Estimates, from a fitted model

ML-estimated bandgap [eV]
Ga0.58In0.42Se is 1.31
GeS6P2 is 2.78
Na0.14Cs0.86Ag2PS4 is 3.01
Tl2S1.8Se1.2 is 1.25
Rb2AsCd3 is 0.50
La1.95Y0.05Zr2O7 is 4.96
KLuS0.08Se1.92 is 3.21
Na4ZnAs2 is 1.38
spinel ZnSc2O4 is 5.06
Hf0.8Ti0.2O2 is 3.79
RbCu2.88Ag0.12Se2 is 1.16
DyNa0.6Ag0.4S2 is 2.47
PrAuSe3 is 1.08
Rb2TiZn2O4 is 3.64
CsCeGeSe4 is 2.15
Al3AgGeS7 is 3.02